ML-HSE06 predicts that Y₃N₂F₃ in R3̄m has an estimated band gap of 3.26 eV. ML-r2SCAN predicts that ordered Cs₀.₅Rb₁.₅Te in P3̄m1 has a hole mass of 2.94 m_e. ML-r2SCAN+rVV10 gives C₇H₈N₂O₂ in P1̄ a shear modulus of 6.4 GPa. ML-r2SCAN+rVV10 with HSE06 band edges gives a rhombohedral MnTiO₃(011̄2)/tetragonal CuInSe₂(101) heterostructure, lattice match 2 a valence offset (film less substrate) of -1.15 eV. ML-r2SCAN gives Sc and Bi on each other's sites in BiSc₃O₆ in P2₁/m (charge: 0) an energy to exchange two nearby atoms of 1.17 eV. ML-r2SCAN+rVV10 with HSE06 band edges gives monolayer Sb2Te3 on ZrTe2 (remark: this method failed a lab check) an electron barrier of 0.42 eV. ML-r2SCAN gives La2NSe in R-3m an energy of formation of -1.90 eV per atom. ML-r2SCAN+rVV10 predicts that amorphous Zr₀.₆₂Ta₀.₃₄Bi₀.₀₄O₂.₁₅ (remark: a learned potential made the glass) has a density of 6.60 g/cm³. ML-r2SCAN predicts that La2Ni3Al in R-3m has a shear modulus of 27.0 GPa. ML-r2SCAN+rVV10 predicts that bilayer NiF(OH) (remark: this method failed a lab check) has a work of separation of 0.713 J/m². ML-r2SCAN+rVV10 gives β′-TaRu(111) on top of rock-salt MgO(100), lattice match 2 (remark: this method failed a lab check) a work of separation of 1.60 J/m². ML-r2SCAN+rVV10 gives CsPbBSe₃ in P6₃/mmc a mean electron mass of 0.45 electron masses. ML-r2SCAN gives the (101̄7) face of Ta₂V₃Os in R3̄m an adsorption energy of S by r2SCAN of -3.84 eV. ML-r2SCAN+rVV10 predicts that LiBe₂TmSe₄ in I4̄2m has a shear modulus of 27.0 GPa. ML-r2SCAN predicts that the (01-11) surface of NiZrS2 in P-3m1 has a work function of 4.13 eV. ML-r2SCAN+rVV10 with HSE06 band edges gives interstitial S in YInS2 in R-3m (remark: further charges may be stable) a transition level above valence band (+1/0) of 0.01 eV. ML-r2SCAN predicts that YScCuIn in F-43m has a shear modulus of 35.5 GPa. ML-r2SCAN predicts that SnF₃ in P4₂/mcm has a static permittivity of 13.7. an ML model of a dielectric-dependent hybrid + SOC predicts that the PbTiO₃/Na₀.₅K₀.₅NbO₃ interface on a (001) SrTiO₃ substrate (remark: this method failed a lab check) has an electron barrier from the first layer into the second of -0.43 eV. ML-r2SCAN+rVV10 with HSE06 band edges gives Fm-3m Al(110) on P63/mmc MgMoN2(10-12) (remark: this method failed a lab check) an electron barrier of 1.05 eV. ML-r2SCAN with HSE06 band edges gives a missing oxygen atom (v(O)) in PbIn₂O₄ in Pnma (remark: further charges may be stable) a transition level above valence band (+1/0) of 2.08 eV. ML-HSEsol gives ordered Sn₀.₅Si₀.₅ in F4̄3m a static permittivity of 13.5. ML-HSE06 + SOC predicts that the Al₀.₀₆₂₅Ga₀.₉₃₇₅As₀.₁₈₇₅Sb₀.₈₁₂₅/Zn₀.₆₈₇₅Cd₀.₃₁₂₅S₀.₁₂₅Se₀.₆₂₅Te₀.₂₅ interface on a (001) In₀.₂₅Ga₀.₇₅As substrate (remark: this method failed a lab check) has an electron barrier from the first layer into the second of -0.38 eV. ML-r2SCAN+U gives Ca₂CoTeO₆ in C2/c an estimated band gap of 2.49 eV.